{"formula": "Zr3MoO", "sg": "Cmcm", "xc": "ML-DFT (r2SCAN)", "Young's modulus [GPa]": 187}
{"formula": "Sc3PdZn3Sn2", "sg": "P-62m", "xc": "ML-DFT (r2SCAN)", "Young's modulus [GPa]": 112}
{"formula": "LaBiMg17O20", "sg": "P2_1/m", "xc": "ML-r²SCAN+U", "Young's modulus [GPa]": 238}
{"formula": "K2PbCeS4", "sg": "P2/m", "xc": "ML-r²SCAN+rVV10", "Young's modulus [GPa]": 56}
{"formula": "Cs2HgGeSe4", "sg": "C2/c", "xc": "ML-r²SCAN+rVV10", "Young's modulus [GPa]": 21.1}
{"formula": "Pt3Cu2Ti2", "sg": "Ibam", "xc": "ML-DFT (r2SCAN)", "Young's modulus [GPa]": 192}
{"formula": "Y10Mg15Ge20Ir2Pd3", "sg": "C2/m", "xc": "ML-DFT (r2SCAN)", "Young's modulus [GPa]": 118}
{"formula": "Mn2Fe3CoB3", "sg": "Fmmm", "xc": "ML-DFT (r2SCAN)", "Young's modulus [GPa]": 348}
{"formula": "HfSi2As2S2", "sg": "P-3m1", "xc": "ML-r²SCAN+D4", "Young's modulus [GPa]": 54}
{"formula": "CdZn2Se3", "sg": "Cc", "xc": "ML-DFT (r2SCAN)", "Young's modulus [GPa]": 63}
{"formula": "W4CoNiB4", "sg": "Pmmm", "xc": "ML-DFT (r2SCAN)", "Young's modulus [GPa]": 528}
{"formula": "Pb5Y5O14", "sg": "P1", "xc": "ML-DFT-PBEsol", "Young's modulus [GPa]": 109}
{"formula": "TbNiGa4", "sg": "Cmcm", "xc": "ML-DFT (r2SCAN)", "Young's modulus [GPa]": 135}
{"formula": "Mg6Hg4Te5Se5", "sg": "P1", "xc": "ML-DFT (r2SCAN)", "Young's modulus [GPa]": 37.3}
{"formula": "SrLa3O4", "sg": "Cmmm", "xc": "ML-DFT-PBEsol", "Young's modulus [GPa]": 165}
{"formula": "Hf2Cr2Pb", "sg": "P4/mbm", "xc": "ML-DFT (r2SCAN)", "Young's modulus [GPa]": 136}